1. amorphous GeSbTeSe (atomic ratio Ge:Sb:Te:Se = 25:25:22:28): ML-DFT (r2SCAN) (remark: a learned potential made the glass) static k value 30.6
2. amorphous GeTeSe (atomic ratio Ge:Te:Se = 19:58:23): ML-DFT (r2SCAN) (remark: a learned potential made the glass) static k value 20.6
3. amorphous Hf$_{17.2}$Si$_{12.2}$Zr$_{6.4}$O$_{49.4}$N$_{14.8}$: ML-DFT (r2SCAN) (remark: a learned potential made the glass) static k value 15.6
4. amorphous Si56B28Ba16 oxynitride with 37% N: ML-DFT (r2SCAN) (remark: a learned potential made the glass) static k value 7.22
5. amorphous B51Si19La18Ta12 oxynitride with 56% N: ML-DFT (r2SCAN) (remark: a learned potential made the glass) static k value 11.8
6. amorphous Ge53Sb8Se29Te10: ML-DFT (r2SCAN) (remark: a learned potential made the glass) static k value 25.0
7. amorphous Sn$_{27.3}$Hf$_{6}$O$_{66.7}$: ML-DFT (r2SCAN) (remark: a learned potential made the glass) static k value 15.3
8. amorphous Ti82O18 oxide: ML-DFT (r2SCAN) (remark: a learned potential made the glass) static k value 31.5
9. amorphous Zr$_{12.7}$Al$_{11.6}$Hf$_{10.9}$O$_{64.7}$: ML-DFT (r2SCAN) (remark: a learned potential made the glass) static k value 17.5
10. amorphous Y$_{32.1}$Zr$_{6.6}$O$_{61.3}$: ML-DFT (r2SCAN) (remark: a learned potential made the glass) static k value 19.4
11. amorphous Si66Ge34 oxynitride with 60% N: ML-DFT (r2SCAN) (remark: a learned potential made the glass) static k value 7.8
12. amorphous Hf70Al30 oxynitride with 54% N: ML-DFT (r2SCAN) (remark: a learned potential made the glass) static k value 20.8
13. amorphous TaSbSe (atomic ratio Ta:Sb:Se = 12:9:79): ML-DFT (r2SCAN) (remark: a learned potential made the glass) static k value 14.6
14. amorphous SiCOH (atomic ratio Si:C:O:H = 14:29:14:43, density 2.309 g/cm³): ML-DFT (r2SCAN) (remark: a learned potential made the glass) static k value 5.39
15. amorphous Hf56Ni34W10 oxide: ML-DFT (r2SCAN) (remark: a learned potential made the glass) static k value 16.9
16. amorphous Al$_{15.7}$Si$_{12.2}$P$_{7}$O$_{65.2}$: ML-DFT (r2SCAN) (remark: a learned potential made the glass) static k value 4.98
17. amorphous Zn$_{26.1}$B$_{8.7}$Ti$_{4.8}$Ge$_{3.9}$O$_{56.5}$: ML-DFT (r2SCAN) (remark: a learned potential made the glass) static k value 11.8
18. amorphous SnZrSeS (atomic ratio Sn:Zr:Se:S = 26:5:63:6): ML-DFT (r2SCAN) (remark: a learned potential made the glass) static k value 15.7
19. amorphous Hf$_{13.4}$La$_{9.8}$Al$_{7.6}$Ti$_{5.4}$O$_{63.8}$: ML-DFT (r2SCAN) (remark: a learned potential made the glass) static k value 19.5
20. amorphous Ti$_{18.7}$Pb$_{9.5}$Nb$_{7.1}$O$_{64.7}$: ML-DFT (r2SCAN) (remark: a learned potential made the glass) static k value 28.5
21. amorphous MgGeTeSe (atomic ratio Mg:Ge:Te:Se = 41:15:7:37): ML-DFT (r2SCAN) (remark: a learned potential made the glass) static k value 12.9
22. amorphous Zr$_{10.5}$Ge$_{10.2}$Sn$_{9.1}$Zn$_{5.3}$O$_{64.9}$: ML-DFT (r2SCAN) (remark: a learned potential made the glass) static k value 14.5
23. amorphous Si$_{16.4}$B$_{9.6}$Al$_{6.8}$P$_{2.8}$O$_{64.4}$: ML-DFT (r2SCAN) (remark: a learned potential made the glass) static k value 4.09
24. amorphous CrC (atomic ratio Cr:C = 46:54, density 2.342 g/cm³): ML-DFT (r2SCAN) (remark: a learned potential made the glass) static k value 15.8
25. amorphous Sn79Ga15In6 oxide: ML-DFT (r2SCAN) (remark: a learned potential made the glass) static k value 14.4
26. amorphous Al$_{24.8}$Hf$_{18.7}$O$_{19.7}$N$_{36.7}$: ML-DFT (r2SCAN) (remark: a learned potential made the glass) static k value 16.4
27. amorphous GeSeS (atomic ratio Ge:Se:S = 42:44:14): ML-DFT (r2SCAN) (remark: a learned potential made the glass) static k value 13.8
28. amorphous Si$_{28.1}$Sr$_{7.9}$O$_{64}$: ML-DFT (r2SCAN) (remark: a learned potential made the glass) static k value 6.08
29. amorphous Lu57Se43: ML-DFT (r2SCAN) (remark: a learned potential made the glass) static k value 16.0
30. amorphous Zr$_{17.6}$P$_{7}$In$_{6.7}$Sn$_{2}$O$_{66.7}$: ML-DFT (r2SCAN) (remark: a learned potential made the glass) static k value 15.8
31. amorphous Ge40Sb41Te19: ML-DFT (r2SCAN) (remark: a learned potential made the glass) static k value 35.3
32. amorphous Nb$_{31.3}$O$_{49.5}$N$_{19.2}$: ML-DFT (r2SCAN) (remark: a learned potential made the glass) static k value 30.2